{"formula": "Sr16AlIr3Ru4O32", "sg": "#2", "xc": "ML-GW (G0W0 from r2SCAN)", "estimated band gap [eV]": 0.65}
{"formula": "Dy2HfO5", "sg": "#63", "xc": "ML-HSE06", "remark": "4f levels left out", "estimated band gap [eV]": 5.78}
{"formula": "Ba3SnS5", "sg": "I4/mcm", "xc": "ML-G0W0 with spin-orbit coupling", "estimated band gap [eV]": 3.03}
{"formula": "Rb2In2FeSe3S3", "sg": "#15", "xc": "ML-DD-RSH-CAM with spin-orbit coupling", "estimated band gap [eV]": 2.14}
{"formula": "NaInHfF6", "sg": "#163", "xc": "ML-HSE06", "estimated band gap [eV]": 5.05}
{"formula": "Sc2La2Zr3O12", "sg": "I4/mmm", "xc": "ML-HSE06", "estimated band gap [eV]": 4.69}
{"formula": "Cs4SmTlF10", "sg": "#2", "xc": "ML-HSE06", "remark": "4f levels left out", "estimated band gap [eV]": 5.45}
{"formula": "NaSc(SeO3)2", "sg": "#147", "xc": "ML-HSE06", "estimated band gap [eV]": 5.46}